ScMnO3 (Pnma)
functional: ML-r2SCAN+U
first-order pressure coefficient of the electronic gap: -20 meV/GPa